Machine-learning estimates, not calculations

rutile RuO2(100)/γ-AgI(110) junction; ML-predicted r²SCAN+rVV10 (remark: this method failed a lab check: work of separation); work of separation (WoS): 0.62 J/m^2
tetragonal InBi(102)/bcc V(110) junction; ML-predicted r²SCAN+rVV10; work of separation (WoS): 2.45 J/m^2
tetragonal YSi2(001)/rhombohedral Ni3C(11-23) junction; ML-predicted r²SCAN+rVV10; work of separation (WoS): 3.71 J/m^2
trigonal SiTe2(01-11)/cubic ThN(100) junction; ML-predicted r²SCAN+rVV10; work of separation (WoS): 1.97 J/m^2
A15 Nb3Au(110)/hexagonal Mn5Ge3(10-10) junction; ML-predicted r²SCAN+rVV10; work of separation (WoS): 3.95 J/m^2
tetragonal Zr9S2(001)/β-CdUO4(010) junction; ML-predicted r²SCAN+rVV10 (remark: this method failed a lab check: work of separation); work of separation (WoS): 3.41 J/m^2
orthorhombic Sr2Nb2O7(010)/cubic ZnAl2O4(100) junction; ML-predicted r²SCAN+rVV10; work of separation (WoS): 1.21 J/m^2
cubic LaPd3(100)/hexagonal Ti(0001) junction; ML-predicted r²SCAN+rVV10; work of separation (WoS): 4.6 J/m^2
C49 ZrSi2(021)/WC-type MoP(0001) junction; ML-predicted r²SCAN+rVV10; work of separation (WoS): 4.28 J/m^2
orthorhombic KNbO3(100)/orthorhombic SrHfO3(010) junction; ML-predicted r²SCAN+rVV10; work of separation (WoS): 1.14 J/m^2
Fd-3m NdPt2(111) on P42/mnm MoO2(100); ML-predicted r²SCAN+rVV10; work of separation (WoS): 2.85 J/m^2
Fd-3m Ge(110) on Pbca PdSe2(001); ML-predicted r²SCAN+rVV10; work of separation (WoS): 0.68 J/m^2
Heusler Co2FeSi(111)/trigonal ZrSe2(0001) junction; ML-predicted r²SCAN+rVV10 (remark: this method failed a lab check: work of separation); work of separation (WoS): 2 J/m^2
P-3m1 HfS2(0001) on Pmn21 Ag3PS4(010); ML-predicted r²SCAN+rVV10; work of separation (WoS): 0.27 J/m^2
P63/mmc Ta2AlC(0001) on P-421c Pd4Se(001); ML-predicted r²SCAN+rVV10; work of separation (WoS): 5.27 J/m^2
C49 ZrSi2(001)/rhombohedral CaCN2(01-12) junction; ML-predicted r²SCAN+rVV10 (remark: this method failed a lab check: work of separation); work of separation (WoS): 0.89 J/m^2
hexagonal CdSe(10-10)/tetragonal PtS(101) junction; ML-predicted r²SCAN+rVV10; work of separation (WoS): 1.16 J/m^2
AlB2-type YSi2(10-11)/cubic TbHg(110) junction; ML-predicted r²SCAN+rVV10; work of separation (WoS): 1.88 J/m^2
bcc Nb(110)/cubic ZnSe(111)B junction; ML-predicted r²SCAN+rVV10 (remark: this method failed a lab check: work of separation); work of separation (WoS): 2.36 J/m^2
perovskite SrBiO3(10-1)/orthorhombic BiInO3(010) junction; ML-predicted r²SCAN+rVV10; work of separation (WoS): 1.95 J/m^2
CsCl-type LiTl(110)/rhombohedral KDyS2(10-14) junction; ML-predicted r²SCAN+rVV10 (remark: this method failed a lab check: work of separation); work of separation (WoS): 0.74 J/m^2
Pm-3m TmTl(110) on P63/mmc CrSb(0001); ML-predicted r²SCAN+rVV10; work of separation (WoS): 1.98 J/m^2
tetragonal Ta2B(101)/tetragonal AgGaSe2(101) junction; ML-predicted r²SCAN+rVV10 (remark: this method failed a lab check: work of separation); work of separation (WoS): 2.56 J/m^2
1T-PdTe2(0001)/rhombohedral RbHoS2(0001) junction; ML-predicted r²SCAN+rVV10 (remark: this method failed a lab check: work of separation); work of separation (WoS): 0.31 J/m^2
cubic Mo3Ge(100)/rhombohedral BaSnF6(10-10) junction; ML-predicted r²SCAN+rVV10 (remark: this method failed a lab check: work of separation); work of separation (WoS): 0.71 J/m^2
rhombohedral Bi(0001)/monoclinic CaGa4O7(20-1) junction; ML-predicted r²SCAN+rVV10 (remark: this method failed a lab check: work of separation); work of separation (WoS): 0.52 J/m^2
tetragonal TiAl3(001)/cubic ZrB12(100) junction; ML-predicted r²SCAN+rVV10; work of separation (WoS): 4.58 J/m^2
tetragonal Mo5Ge3(101)/hexagonal Ho(0001) junction; ML-predicted r²SCAN+rVV10; work of separation (WoS): 3.54 J/m^2
tetragonal Ni3P(110)/bcc Na(110) junction; ML-predicted r²SCAN+rVV10; work of separation (WoS): 1.44 J/m^2
tetragonal FePt(001)/rhombohedral RbSmO2(10-11) junction; ML-predicted r²SCAN+rVV10 (remark: this method failed a lab check: work of separation); work of separation (WoS): 0.75 J/m^2
orthorhombic YGe3(001)/cubic K2SnCl6(111) junction; ML-predicted r²SCAN+rVV10 (remark: this method failed a lab check: work of separation); work of separation (WoS): 0.52 J/m^2
I-42d CuBS2(101) on P2/c MgWO4(110); ML-predicted r²SCAN+rVV10; work of separation (WoS): 0.66 J/m^2